Surrogate-model predictions

formula  space group  case  method  remark  result
monoclinic HfO2  -  Hf on O's site next to Na on Hf's site  ML-HSE06  -  binding energy for E_F pinned at mid-gap 4.27 eV
3C-SiC  F-43m  nearest-neighbor pair of a F interstitial and a P_C substitution  ML-HSE06  shallow levels aren't counted  +2/0 level relative to the VBM 0.28 eV